formula & symmetry & theory & result \\
\hline
Au$_{2}$CCo & Immm & ML-r2SCAN meta-GGA & volume magnetization μ$_{0M}$ 0.000 T \\
Cd$_{3}$In$_{6}$O$_{5}$Te$_{7}$ & Cm & ML-r2SCAN meta-GGA & energy of cohesion 3.18 eV atom⁻¹ \\
Hf$_{6}$IrNi & I4/mmm & ML-r2SCAN meta-GGA & ε′(633 nm) -4.5 \\
Cs$_{2}$F$_{6}$Ti & P$\bar{3}$m1 & ML-r2SCAN meta-GGA & C$_{44}$ 12.6 GPa \\
CoCr$_{4}$RbS$_{8}$ & F$\bar{4}$3m & ML-r2SCAN and HSE06 & largest squared electromechanical coupling factor for thickness-shear vibration 0.4 % \\
GaSb$_{0.4375}$As$_{0.5625}$–GaSb heterointerface on InP(001) & - & ML-HSE06 + spin-orbit coupling & estimated bandgap of GaAs$_{0.5625}$Sb$_{0.4375}$ 0.68 eV \\
GaPSeS$_{3}$ & P1 & ML-r2SCAN meta-GGA & shear-wave speed c$_{s}$ 2.37 km/s \\
RbAgF4 & Pbcm & ML-HSE06 hybrid DFT & estimated direct gap E$_{g}$,dir with spin-orbit coupling included 3.74 eV \\
Fe$_{2}$N$_{8}$NiSr$_{8}$ & C2/m & ML-r2SCAN meta-GGA & shear-wave speed c$_{s}$ 2.75 km/s \\
CaIn$_{2}$SeTe$_{3}$ & P1 & ML-r2SCAN+rVV10 and r2SCAN & maximum clamped-film piezoelectric constant e$_{31}$,f 0.45 C/m2 \\
SmPtF$_{7}$ & P2$_{1}$/c & ML-r2SCAN shifted to the HSE06 gap & static refractive index n(0) 1.62 \\
Cr$_{2}$O$_{6}$Os & P$\bar{1}$ & ML-r2SCAN+U & abs(P(E$_{F}$)) 34.6 % \\